Estimates for ideal, clean interfaces

1. cubic PdCu₃ (100)/rhombohedral Sb₂Te₃ (0001) stack: ML-predicted r2SCAN+rVV10 (remark: this method failed a lab check: work of separation) W_sep 1.36 J/m2
2. cubic TiN (100)/orthorhombic TiGe₂ (111) stack: ML-predicted r2SCAN+rVV10 W_sep 1.08 J/m2
3. TiSi (210) (FeB structure)/Zn (0001) interface: ML-predicted r2SCAN+rVV10 (remark: this method has passed no lab check, and failed one on pairs that react) W_sep 1.91 J/m2
4. OsB₂ (110) (ruthenium diboride structure)/K (110) interface: ML-predicted r2SCAN+rVV10 (remark: this method has passed no lab check, and failed one on pairs that react) W_sep 1.4 J/m2
5. monoclinic Pt₃Si (101̄)/pyrochlore La₂Zr₂O₇ (110) stack: ML-predicted r2SCAN+rVV10 (remark: this method failed a lab check: work of separation) W_sep 1.39 J/m2
6. hexagonal Pd₂Si (101̄0)/scheelite-type HfGeO₄ (112) stack: ML-predicted r2SCAN+rVV10 (remark: this method failed a lab check: work of separation) W_sep 2.03 J/m2
7. fluorite-type PtIn₂ (111)/monoclinic PbTi₃O₇ (101) stack: ML-predicted r2SCAN+rVV10 (remark: this method failed a lab check: work of separation) W_sep 0.64 J/m2
8. trigonal Ag₂F (011̄1)/rhombohedral Pt₃Te₄ (0001) stack: ML-predicted r2SCAN+rVV10 W_sep 0.8 J/m2
9. orthorhombic CoB (210)/orthorhombic Cr₃C₂ (001) stack: ML-predicted r2SCAN+rVV10 W_sep 4.55 J/m2
10. cubic MgAg (100)/orthorhombic Co₂Si (100) stack: ML-predicted r2SCAN+rVV10 W_sep 3.21 J/m2
11. Fm-3m PaAs(100) on Pm-3m LuMg(100): ML-predicted r2SCAN+rVV10 W_sep 2.2 J/m2
12. hexagonal Re (101̄1)/rhombohedral CaCO₃ (101̄4) stack: ML-predicted r2SCAN+rVV10 (remark: this method failed a lab check: work of separation) W_sep 0.95 J/m2
13. cubic BeSe (100)/rhombohedral LaAlO₃ (101̄4) stack: ML-predicted r2SCAN+rVV10 W_sep 1.42 J/m2
14. trigonal La₂O₂S (0001)/tetragonal LaOF (101) stack: ML-predicted r2SCAN+rVV10 W_sep 1.77 J/m2
15. I4/mmm Mn2Au(103) on Pm-3m BaMoO3(110): ML-predicted r2SCAN+rVV10 W_sep 1.71 J/m2
16. hexagonal TiB₂ (101̄2)/tetragonal Sn (110) stack: ML-predicted r2SCAN+rVV10 W_sep 2.33 J/m2
17. ReB₂ (101̄0) (rhenium diboride structure)/La (001) interface: ML-predicted r2SCAN+rVV10 (remark: this method has passed no lab check, and failed one on pairs that react) W_sep 3.31 J/m2
18. TiSi₂ (111) [Fddd]/rhombohedral CaPtF₆ (011̄2) stack: ML-predicted r2SCAN+rVV10 (remark: this method failed a lab check: work of separation) W_sep 0.85 J/m2
19. hexagonal Pt₂B (0001)/orthorhombic ZnSiN₂ (120) stack: ML-predicted r2SCAN+rVV10 (remark: this method failed a lab check: work of separation) W_sep 2.81 J/m2
20. orthorhombic PtF₄ (100)/orthorhombic LaGaO₃ (110) stack: ML-predicted r2SCAN+rVV10 W_sep 2.37 J/m2
21. tetragonal WSi₂ (110)/cubic V₃Sb (111) stack: ML-predicted r2SCAN+rVV10 W_sep 4.16 J/m2
22. tetragonal Ti₃Ge (110)/orthorhombic Pd₃S (001) stack: ML-predicted r2SCAN+rVV10 W_sep 3.55 J/m2
23. fcc Rh (110)/hexagonal Nb₃S₄ (101̄0) stack: ML-predicted r2SCAN+rVV10 W_sep 2.63 J/m2
24. I4/mmm Ba2ZrO4(001) on Fm-3m PbTe(100): ML-predicted r2SCAN+rVV10 W_sep 0.45 J/m2